{"compound": "CuPd(110) on NiGe(011) (MnP structure)", "method": "ML-r2SCAN+rVV10", "remark": "this method failed a lab check", "interfacial work of separation [J m⁻²]": 2.87}
{"compound": "CuZn(110) on B-terminated ZrB2(0001)", "method": "ML-r2SCAN+rVV10", "remark": "this method failed a lab check", "interfacial work of separation [J m⁻²]": 3.77}
{"compound": "Pb(111) on NaF(110)", "method": "ML-r2SCAN+rVV10", "remark": "this method failed a lab check", "interfacial work of separation [J m⁻²]": 0.34}
{"compound": "Ag(001) on YF3(111)", "method": "ML-r2SCAN+rVV10", "remark": "this method failed a lab check", "interfacial work of separation [J m⁻²]": 0.49}
{"compound": "Pd(111) on TaSi2(0001)", "method": "ML-r2SCAN+rVV10", "remark": "this method failed a lab check", "interfacial work of separation [J m⁻²]": 4.90}
{"compound": "Bi(0001) on BaF2(110)", "method": "ML-r2SCAN+rVV10", "remark": "this method failed a lab check", "interfacial work of separation [J m⁻²]": 0.19}
{"compound": "Bi(0001) on ZnO(10−10)", "method": "ML-r2SCAN+rVV10", "remark": "this method failed a lab check", "interfacial work of separation [J m⁻²]": 0.58}
{"compound": "CuZn(110) on Ca-terminated CaZrO3(010)", "method": "ML-r2SCAN+rVV10", "remark": "this method failed a lab check", "interfacial work of separation [J m⁻²]": 0.99}
{"compound": "Cr(110) on BiOCl(001)", "method": "ML-r2SCAN+rVV10", "remark": "this method failed a lab check", "interfacial work of separation [J m⁻²]": 0.85}
{"compound": "Na(110) on TiB(101)", "method": "ML-r2SCAN+rVV10", "remark": "this method failed a lab check", "interfacial work of separation [J m⁻²]": 1.28}
{"compound": "NiAl(110) on YF3(001)", "method": "ML-r2SCAN+rVV10", "remark": "this method failed a lab check", "interfacial work of separation [J m⁻²]": 0.69}
{"compound": "Ir(111) on Ru-terminated RuSi(111)", "method": "ML-r2SCAN+rVV10", "remark": "this method failed a lab check", "interfacial work of separation [J m⁻²]": 4.11}